nickel zirconium oxide (NiZrO4) in #12, at 300 K / ML-r²SCAN+U / four phonon percent of heat carrying phonons scattering: 5.16
C1 K3 Ni1 O7 P1 in #11, at 300 K / ML-r²SCAN+U / four phonon percent of heat carrying phonons scattering: 22.7
calcium bismuth oxide (CaBi2O4) in #12, at 300 K / ML-r²SCAN+rVV10 / four phonon percent of heat carrying phonons scattering: 9.5
Cl18 Cu1 Mn3 Sb2 Tl4 in #146, at 300 K / ML-r²SCAN+U+rVV10 / four phonon percent of heat carrying phonons scattering: 19.1
lithium strontium oxide (Li2SrO2) in #71, at 300 K / ML-DFT-r2SCAN / four phonon percent of heat carrying phonons scattering: 9.8
gadolinium pyrosilicate (Gd2Si2O7) in #12, at 300 K / ML-DFT-r2SCAN / four phonon percent of heat carrying phonons scattering: 13.3
mercury indium sulfide (HgIn2S4) in #121, at 300 K / ML-DFT-r2SCAN / four phonon percent of heat carrying phonons scattering: 24.4
magnesium beryllium zinc fluoride (Mg2Be3ZnF12) in #148, at 300 K / ML-DFT-r2SCAN / four phonon percent of heat carrying phonons scattering: 11.9
Y2CuSnO6 in P21/m, at 300 K / ML-DFT-r2SCAN / four phonon percent of heat carrying phonons scattering: 8.9
RbAu(TeO4)2 in C2/m, at 300 K / ML-DFT-r2SCAN / four phonon percent of heat carrying phonons scattering: 23.1
RaSO4 in Pnma, at 300 K / ML-DFT-r2SCAN / four phonon percent of heat carrying phonons scattering: 34.1
mercury thiogallate (HgGa2S4) in #111, at 300 K / ML-r²SCAN+rVV10 / four phonon percent of heat carrying phonons scattering: 18.9